Surrogate-model predictions

Calculations on NiGe(101)/LaBr3(10-10) with ML-predicted r2SCAN+rVV10 (remark: this method failed a lab check: work of separation) yield an interface separation energy of 0.42 J m⁻². Calculations on LaAsTe(100)/AlAs(100) with ML-predicted r2SCAN+rVV10 yield an interface separation energy of 0.95 J m⁻². With ML-predicted r2SCAN+rVV10, we obtain for F-43m CdS(100) on I-4 ZnAl2Te4(100) an interface separation energy of 1.6 J m⁻². Calculations on PtSe2(0001)/TaSi2(10-10) with ML-predicted r2SCAN+rVV10 yield an interface separation energy of 1.33 J m⁻². With ML-predicted r2SCAN+rVV10, we obtain for Bi2Te2Se(0001)/HfSe3(10-1) an interface separation energy of 0.27 J m⁻². Calculations on Ni5Ge3(100)/AuSn4(010) with ML-predicted r2SCAN+rVV10 yield an interface separation energy of 2.36 J m⁻². Calculations on HgCdO2(11-1)/monoclinic Ga2O3(100) with ML-predicted r2SCAN+rVV10 yield an interface separation energy of 0.75 J m⁻². With ML-predicted r2SCAN+rVV10, we obtain for Fe(110) on an Al2SiO5(001) (andalusite type) substrate (remark: this method failed a lab check: a work of adhesion's change between two substrates) a work of interfacial separation per unit area of 1.02 J m⁻². Calculations on Os(0001)/cubic GeTe(111) with ML-predicted r2SCAN+rVV10 (remark: this method failed a lab check: work of separation) yield an interface separation energy of 1.92 J m⁻². With ML-predicted r2SCAN+rVV10, we obtain for PdCoO2(01-15)/wurtzite CuI(0001)B (remark: this method failed a lab check: work of separation) an interface separation energy of 0.96 J m⁻². With ML-predicted r2SCAN+rVV10, we obtain for Se(10-10)/K2S(111) an interface separation energy of 0.34 J m⁻². Calculations on Pm-3m HfIr3(110) on R-3m RbErS2(0001) with ML-predicted r2SCAN+rVV10 (remark: this method failed a lab check: work of separation) yield an interface separation energy of 0.45 J m⁻².